Within ML-r2SCAN+rVV10 with HSE06 band edges, F-43m AlAs(110) on Pm-3m CsCl(110) is found to have a valence offset (film less substrate) of 2.92 eV.

Within ML-r2SCAN+rVV10 with HSE06 band edges, P3̄m1 MgI₂(0001) on top of Pa3̄ ZnSe₂(100) is found to have a valence offset (film less substrate) of -1.46 eV.

Within ML-r2SCAN+rVV10 with HSE06 band edges, Pnma CaTiO₃(100) on top of I4̄2d CuBSe₂(101), lattice match 2 is found to have a valence offset (film less substrate) of -3.02 eV.

R3̄m KLaO₂(0001) on top of F4̄3m DyNiSb(100) was studied in ML-r2SCAN+rVV10 with HSE06 band edges (remark: 4f levels left out), where its valence offset (film less substrate) equals -0.60 eV.

Fm3̄m Li₂S(111) on top of R3m MoS₂(0001) was studied in ML-r2SCAN+rVV10 with HSE06 band edges, where its valence offset (film less substrate) equals 0.22 eV.

Within ML-r2SCAN+rVV10 with HSE06 band edges, I4/mcm BaTe₂(112) on top of Pm3̄m SrTiO₃(100) is found to have a valence offset (film less substrate) of 3.25 eV.

I4/mmm Ba2SnO4(001) on P-421m BaS3(001), fit 2 was studied in ML-r2SCAN+rVV10 with HSE06 band edges, where its valence offset (film less substrate) equals 1.16 eV.

Within ML-r2SCAN+rVV10 with HSE06 band edges, C2/c SnNb₂O₆(100) on top of F4̄3m BN(110) is found to have a valence offset (film less substrate) of 2.22 eV.

Within ML-r2SCAN+rVV10 with HSE06 band edges, R-3m BaNiF6(10-10) on I-42d CuInSe2(110) is found to have a valence offset (film less substrate) of -3.24 eV.

Within ML-r2SCAN+rVV10 with HSE06 band edges, P2₁/m ZrSe₃(001) on top of P4₂/mnm ZnF₂(101) is found to have a valence offset (film less substrate) of 3.64 eV.

F4̄3m ZnSe(100) on top of Pm3̄m ScF₃(110), lattice match 2 was studied in ML-r2SCAN+rVV10 with HSE06 band edges, where its valence offset (film less substrate) equals 5.55 eV.

Within ML-r2SCAN+rVV10 with HSE06 band edges, P3̄m1 La₂O₂Se(011̄1) on top of R3m InGaZnO₄(112̄0) is found to have a valence offset (film less substrate) of 1.43 eV.